{"formula": "PdSn4", "sg": "Ccce, orthorhombic", "xc": "ML-GGA-PBEsol", "incompressibility [GPa]": 70}
{"formula": "GeHf", "sg": "Pnma, orthorhombic", "case": "diffusion of interstitial germanium, path: the easiest", "xc": "ML-r2SCAN on a learned potential's paths", "migration barrier [eV]": 0.50}
{"formula": "Ag2In2S3Se", "sg": "C2, monoclinic", "case": "point defect Mn_In", "xc": "ML-r2SCAN+rVV10 with HSE06 band edges", "remark": "further charges may be stable", "acceptor level (0/1-) above Ev [eV]": 0.61}
{"formula": "CaGaTaO5", "sg": "C2/c", "case": "Ta on Ga's site, in the growth that favours it most", "xc": "ML-r2SCAN with HSE06 band edges", "remark": "further charges may be stable", "formation energy with the Fermi level at midgap [eV]": -1.01}
{"formula": "amorphous Zr70B21Si9", "xc": "ML-r²SCAN", "remark": "a learned potential made the glass", "formation energy [eV per atom]": -0.28}
{"formula": "Hf6Ti9Si3Sn2O38", "sg": "P2/m", "xc": "ML-r²SCAN", "shear elastic modulus [GPa]": 59}
{"formula": "(100) BFe6Ta2 surface", "sg": "P41, tetragonal", "xc": "ML-r²SCAN", "surface energy σ [J m-2]": 2.79}
{"formula": "LaGa2(10-11)/ZrTe(11-20) junction", "xc": "ML-r2SCAN+rVV10", "remark": "this method failed a lab check", "work of separation (WoS) [J m-2]": 1.66}
{"formula": "Cr2FeMn3O24P6", "sg": "P1, triclinic", "xc": "ML-HSE", "estimated band gap [eV]": 1.98}
{"formula": "CuPd2Te4", "sg": "Fd-3m, cubic", "xc": "ML-HSE", "estimated band gap [eV]": 0.00}
{"formula": "ZnAl2O4(110)/NaLuS2(0001)", "xc": "ML-r2SCAN+rVV10 with HSE06 band edges", "valence band offset (ZnAl2O4 relative to NaLuS2) [eV]": -3.18}
{"formula": "amorphous Sn58As33Si9 oxide", "xc": "ML-r2SCAN with HSE06's shift", "remark": "a learned potential made the glass; this method failed a lab check", "estimated optical band gap (Tauc) [eV]": 2.89}